{"compound": "CoN(021) surface", "space_group": "Cmcm, #63", "method": "ML-DFT (r2SCAN)", "work function [eV]": 5.3}
{"compound": "Ni(001) on top of IrSi(011) (MnP type)", "method": "ML-r2SCAN+rVV10", "remark": "this method failed a lab check", "work of separation [J/m²]": 4.0}
{"compound": "ordered Sr0.5Ca0.5S(01-12) surface", "space_group": "R-3m, #166", "method": "ML-DFT (r2SCAN)", "surface energy [J/m²]": 0.8}
{"compound": "Ru(0001) on Ti-ended CaTiO3(010) (orthorhombic perovskite structure)", "method": "ML-r2SCAN+rVV10", "remark": "this method failed a lab check", "work of separation [J/m²]": 1.9}